Estimates from a network trained on simulations for materials that may not exist.

crystal, symmetry, system, theory, remark, result
SnCuDy3Se7, "P6_3, no. 173", "phosphorus at the selenium position, optimal growth conditions for forming the defect", ML-r2SCAN with HSE06 band edges, further charges may be stable, E_form (E_F at midgap) 1.47 eV
TiHfO4, "I4_1/a, no. 88", -, ML-r2SCANh, -, static dielectric constant 30.7
(001) CaCsP surface, "P4/nmm, no. 129", -, ML-r²SCAN, -, ionization potential 1.90 eV
GaInSr2Se5, "Cmc2_1, no. 36", -, ML-r2SCAN+rVV10, -, estimated E_gap 1.51 eV
(211) fluorite-type UN2 surface, -, from the bulk band edges, ML-r²SCAN, -, ionization potential 5.02 eV
bilayer CoTe, -, -, ML-r2SCAN+rVV10, this method failed a lab check, work of separation 0.368 J m⁻²
Nb7SrO9, "P4/mmm, no. 123", -, ML-r²SCAN, -, ω_p 2.98 eV
NiTeO4, "Cmcm, no. 63", -, ML-r2SCAN+U, -, estimated E_gap 1.79 eV
IrRb3F7, "Cm, no. 8", -, ML-r2SCAN+rVV10, -, ΔH_f -2.53 eV per atom
film of tetragonal WB (001) on cubic GaP (100), -, -, ML-r2SCAN+rVV10, this method failed a lab check, work of separation 2.47 J m⁻²
Na dissolved in Pd at 600 K, -, -, ML-r²SCAN, -, free energy change per solute atom on segregation from the bulk to grain boundaries -0.24 eV
ScCuCaTe3, "Pnma, no. 62", copper vacancy, ML-r2SCAN with HSE06 band edges, further charges may be stable, (1+/0) charge transition level above the VBM 0.01 eV
Fm-3m AgCl(100) on P-3m1 La2O3(0001), -, -, ML-r2SCAN+rVV10 with HSE06 band edges, -, valence-band offset (AgCl minus La2O3) 0.45 eV
La7Sc21Si8Sb8, P4332, -, ML-r²SCAN, -, bulk modulus B 72 GPa
Nb (110) on a LaInO3 (100) substrate, -, -, ML-r2SCAN+rVV10, this method failed a lab check, work of separation 3.06 J m⁻²
CdTe (001)–CrB interface, -, -, ML-r²SCAN, -, specific interfacial energy 2.23 J m⁻²
(133) W2OsTe4 surface, "C2/m, no. 12", -, ML-r²SCAN, -, work function Φ 4.55 eV
"glassy Si-Y-La-O-N (cation ratio Si:Y:La = 58:31:11, N/(N+O) = 0.17)", -, -, ML-r²SCAN, a learned potential made the glass, E_form -2.95 eV per atom
Ag12Cu3Ti2Te9Se27, "R-3m, no. 166", -, ML-HSE, -, estimated E_gap 0.00 eV
(10-1) Ga2GeO5 surface, "C2/c, no. 15", from the bulk band edges, ML-HSE, -, ionization potential 9.00 eV
Cu2CdSiSeS3, Cm, N on S's site, ML-HSE, further charges may be stable, (0/1−) charge transition level above the VBM 0.59 eV
AlN (000-1)–Ca interface, -, -, ML-r²SCAN, -, specific interfacial energy 1.12 J m⁻²
NiAl (110) on a Ti-terminated PbTiO3 (100) substrate, -, -, ML-r2SCAN+rVV10, this method failed a lab check, work of separation 1.27 J m⁻²
NaLiHfH2CO6, "P-1, no. 2", -, ML-r²SCAN, -, m_h* 7.9 m_0